## SrAg$_2$SeS [I4cm], (103)-oriented surface
ML-r2SCAN results
γ$_{surf}$: 0.44 J/m²

## FrCeZnSe$_3$ (francium cerium zinc selenide) [Cmcm], (010)-oriented surface
ML-r2SCAN+rVV10 results
γ$_{surf}$: 0.35 J/m²